Ca2 F5 N1 Sr2 [P3112] by ML-r2SCAN+rVV10 => me* 0.53 m₀